Machine-learning estimates, not calculations

Mo5Si3(100) grown on TaTe4(100) / ML-predicted r²SCAN+rVV10 / W_sep: 1.7 J m-2
CoB(110) grown on Cu2ZnSnSe4(100) / ML-predicted r²SCAN+rVV10 (remark: this method failed a lab check: work of separation) / W_sep: 2 J m-2